Estimates from a network trained on simulations (not calculations):

Compound	Space group	Case	Theory	Result
triclinic C₁₆H₂₀N₂OCr	P-1	-	ML-r2SCAN+rVV10	E(VB) − E(VB−1) 0.03 eV
Ca3Zn5In3Fe3	I41/amd	-	ML-DFT-r2SCAN	unscreened plasma energy of the conduction electrons 2.6 eV
hexagonal ordered Ba₀.₂₅Ca₀.₇₅S	P6₃/mmc	at T = 300 K	ML-r2SCAN+rVV10	phonon frequency at which cumulative κ_lat reaches 50% of the total 72 cm-1
B2 TbMg(100)/cubic TiC(100) interface	-	-	ML-r2SCAN+rVV10	shortest nearest-neighbour distance across the interface 2.4 angstrom